Machine-learning estimates, not calculations

- beta-Si3N4, one O atom in place of a host N atom in the first coordination shell of Zn at a site normally held by Si: surrogate HSE06 binding energy (positive if they attract) (O_N(+1) + Zn_Si(-2) → O_N–Zn_Si(-1)) 2.38 eV
- zinc-blende ZnSe (space group F-43m), Zr on Zn's site next to a vacancy of Se: ML-HSE06 Fermi-level-dependent binding energy at the conduction band's bottom 1.5 eV
- germanium, Ge interstitial paired with an extra Na atom between lattice sites at nearest-neighbour distance: ML-predicted HSE06 (remark: shallow levels aren't counted) +3/+1 level relative to the VBM 0.1 eV
- ferroelectric orthorhombic HfO2, nearest-neighbor pair of a H_i interstitial and a Cr atom at an interstitial site: ML-estimated HSE06 (remark: shallow levels aren't counted) 0/-1 thermodynamic level (from VBM) 4.12 eV
- diamond cubic Si, C_i defect in the first coordination shell of a single Mn interstitial: ML-HSE06 (remark: shallow levels aren't counted) transition level above valence band (0/-1) 1.04 eV
- tetragonal ZrO2, interstitial Mn atom in the +3 charge state: ML-predicted r2SCAN migration enthalpy 2.08 eV
- β-Ga2O3, complex of an extra, interstitial Co atom and a Cu interstitial: ML-estimated HSE06 (remark: shallow levels aren't counted) +3/+2 thermodynamic level (from VBM) 2.1 eV
- alpha-quartz SiO2 (space group P3221), nearest-neighbor pair of interstitial oxygen and carbon at an oxygen site: surrogate HSE06 binding energy evaluated at the valence band's top 4.05 eV
- cubic BAs (space group F-43m), P on As's site next to interstitial H: surrogate HSE06 binding energy (positive if they attract) (between neutral defects) 0.59 eV
- wurtzite GaN, single W atom replacing Ga directly beside one Ca atom in place of a host Ga atom: ML-predicted HSE06 (remark: shallow levels aren't counted) position of the +1/0 level above the VBM 2.38 eV
- 3C-SiC (space group F-43m), Ga on the Si sublattice with the Sc_Si substitutional defect as its nearest neighbour: estimated HSE06 (remark: shallow levels aren't counted) ε(0/-1) above the valence band maximum 0.41 eV
- wurtzite AlN, Ga on Al's site next to Sr on Al's site: estimated HSE06 (remark: shallow levels aren't counted) +2/+1 ionization level above the VBM 0.1 eV
- CaF2 (space group Fm-3m), complex of Y at a site normally held by Ca and Cu at an interstitial site at nearest-neighbour separation: ML-HSE06 binding energy of the complex formed via Y_Ca(-1) + Cu_i(-1) → Y_Ca–Cu_i(-2) 0.14 eV
- zinc-blende ZnS, interstitial As atom carrying total charge +1: estimated r2SCAN long-range migration barrier 0.76 eV
- rutile SnO2 (space group P42/mnm), nearest-neighbour pair of N at a site normally held by O and an extra H atom between lattice sites: ML-predicted HSE06 (remark: shallow levels aren't counted) transition level above valence band (+5/+1) 0.45 eV
- diamond (C), Ni interstitial with a single P atom replacing C as its nearest neighbour: surrogate HSE06 binding energy when E_F lies at the valence band's top -1.39 eV
- ZrSiO4 (space group I41/amd), La_Si-Mg_Zr complex: surrogate HSE06 (remark: shallow levels aren't counted) ε(0/-1) − E_V 1.37 eV
- SnO (space group P4/nmm), vanadium migration by the interstitial mechanism, tetragonal, charge 0: estimated HSE06 migration barrier 1.04 eV
- rhombohedral LaAlO3, manganese in place of one aluminum atom next to a Zn_Al substitution: estimated HSE06 complex binding energy, Mn_Al(0) + Zn_Al(-1) → Mn_Al–Zn_Al(-1) 0.15 eV
- Si2N2O (space group Cmc21), diffusing As interstitials in charge state 0, orthorhombic: surrogate r2SCAN migration barrier 0.81 eV
- h-BN (space group P63/mmc), 1NN complex of Sr substituting for B with interstitial C: estimated HSE06 binding energy (positive if they attract) (Sr_B(0) + C_i(0) → Sr_B–C_i(0)) 2.94 eV
- In2O3 (space group Ia-3), Mn migration by the interstitial mechanism, bixbyite, charge +4: ML-HSE06 hopping barrier for long-range diffusion 1.25 eV
- zinc-blende GaP, complex of a sodium atom at an interstitial site and interstitial sodium: estimated HSE06 Fermi-level-dependent binding energy at mid-gap -0.3 eV
- tetragonal SrTiO3, C_Ti-Nb_Sr pair: ML-HSE06 Fermi-level-dependent binding energy at mid-gap 0.54 eV